Machine-learning estimates, not calculations

Q: What does ML-r2SCAN give for tin hopping between interstitial positions in wurtzite ZnO (P6₃mc) (q = 0)?
A: The migration barrier is 0.9 eV.

Q: What does ML-HSE06 give for Ti migration by the interstitial mechanism in ZnSe (F-43m) (zinc-blende, charge 0)?
A: The migration barrier is 1.14 eV.

Q: What does estimated r2SCAN give for vacancy-assisted diffusion of substitutional silver on zirconium sites in monoclinic ZrO₂ (P2₁/c) (q = -6)?
A: The migration barrier is 2.3 eV.

Task: estimate the ML-predicted HSE06 result for vacancy-assisted diffusion of substitutional chlorine on nitrogen sites in wurtzite GaN (P6₃mc) (q = +3).
Answer: migration barrier 4.13 eV

Task: estimate the ML-predicted r2SCAN result for vacancy-assisted diffusion of substitutional lutetium on carbon sites in 4H-SiC (P6₃mc) (q = -1).
Answer: migration barrier 4.83 eV

Q: What does surrogate r2SCAN give for nitrogen hopping between interstitial positions in wurtzite BeO (P6₃mc) (q = +3)?
A: The migration barrier is 2.17 eV.

Q: What does ML-HSE06 give for Ru migration by the interstitial mechanism in Ge (Fd-3m) (diamond-cubic, charge +2)?
A: The migration barrier is 1.09 eV.

Q: What does estimated r2SCAN give for Zr migration by the vacancy mechanism in Si (Fd-3m) (diamond-cubic, on Si's site, paired with a vacancy of Si, charge -2)?
A: The migration barrier is 2.25 eV.

Task: estimate the ML-HSE06 result for vacancy-assisted diffusion of substitutional gallium on nitrogen sites in wurtzite AlN (P6₃mc) (q = +3).
Answer: migration barrier 3.43 eV

Task: estimate the estimated r2SCAN result for nitrogen hopping between interstitial positions in rhombohedral LaAlO₃ (R3̄c) (q = +3).
Answer: migration barrier 1.04 eV

Task: estimate the ML-predicted r2SCAN result for molybdenum hopping between interstitial positions in garnet Y₃Al₅O₁₂ (Ia3̄d) (q = 0).
Answer: migration barrier 1.11 eV

Task: estimate the ML-r2SCAN result for Te migration by the interstitial mechanism in SnO2 (P42/mnm) (rutile, charge +4).
Answer: migration barrier 1.71 eV

Q: What does surrogate r2SCAN give for vacancy-assisted diffusion of substitutional ruthenium on nitrogen sites in rock-salt TiN (Fm3̄m)?
A: The migration barrier is 3.78 eV.

Q: What does surrogate r2SCAN give for tantalum hopping between interstitial positions in bixbyite Sc₂O₃ (Ia3̄) (q = +2)?
A: The migration barrier is 2.33 eV.

Task: estimate the ML-estimated r2SCAN result for Hf migration by the vacancy mechanism in CdTe (F-43m) (zinc-blende, on Cd's site, paired with a vacancy of Cd, charge -1).
Answer: migration barrier 1.35 eV

Q: What does estimated r2SCAN give for ruthenium hopping between interstitial positions in corundum Al₂O₃ (R3̄c) (q = +4)?
A: The migration barrier is 4.63 eV.

Q: What does surrogate r2SCAN give for Nb migration by the vacancy mechanism in Ir (Fm-3m) (fcc, on Ir's site, paired with a vacancy of Ir)?
A: The migration barrier is 2.51 eV.

Task: estimate the estimated HSE06 result for arsenic hopping between interstitial positions in zircon-type ZrSiO₄ (I4₁/amd) (q = +3).
Answer: migration barrier 1.34 eV

Task: estimate the ML-r2SCAN result for vacancy-assisted diffusion of substitutional yttrium on magnesium sites in rock-salt MgO (Fm3̄m) (q = -1).
Answer: migration barrier 2.72 eV

Task: estimate the ML-r2SCAN result for Sc migration by the interstitial mechanism in InGaAs2 (P-4m2) (ordered zinc-blende, charge +3).
Answer: migration barrier 1.22 eV

Q: What does estimated r2SCAN give for N migration by the interstitial mechanism in YOF (R-3m) (rhombohedral, charge -1)?
A: The migration barrier is 1.54 eV.

Q: What does ML-r2SCAN give for vacancy-assisted diffusion of substitutional platinum on rhodium sites in fcc Rh (Fm3̄m)?
A: The migration barrier is 1.92 eV.

Task: estimate the ML-estimated HSE06 result for titanium hopping between interstitial positions in orthorhombic Si₂N₂O (Cmc2₁) (q = 0).
Answer: migration barrier 0.71 eV

Q: What does estimated r2SCAN give for tantalum hopping between interstitial positions in β-Si₃N₄ (P6₃/m) (q = 0)?
A: The migration barrier is 1.12 eV.

Q: What does ML-estimated r2SCAN give for oxygen hopping between interstitial positions in diamond-cubic C (Fd3̄m) (q = -2)?
A: The migration barrier is 2.82 eV.

Q: What does estimated r2SCAN give for chromium hopping between interstitial positions in monoclinic HfO₂ (P2₁/c) (q = 0)?
A: The migration barrier is 2.59 eV.

Task: estimate the ML-r2SCAN result for cobalt hopping between interstitial positions in ordered zinc-blende SiGe (F4̄3m) (q = -1).
Answer: migration barrier 0.58 eV

Q: What does surrogate r2SCAN give for iron hopping between interstitial positions in anatase TiO₂ (I4₁/amd) (q = 0)?
A: The migration barrier is 0.73 eV.

Task: estimate the ML-estimated r2SCAN result for Ru migration by the interstitial mechanism in LiTaO3 (R3c) (rhombohedral, charge +4).
Answer: migration barrier 2.83 eV

Task: estimate the ML-r2SCAN result for As migration by the interstitial mechanism in InGaZnO4 (P2/m) (ordered crystalline, charge +5).
Answer: migration barrier 1.96 eV

Task: estimate the ML-predicted HSE06 result for cobalt hopping between interstitial positions in orthorhombic YF₃ (Pnma) (q = +3).
Answer: migration barrier 1.97 eV

Q: What does ML-estimated r2SCAN give for F migration by the interstitial mechanism in ZnS (F-43m) (zinc-blende, charge -1)?
A: The migration barrier is 1.24 eV.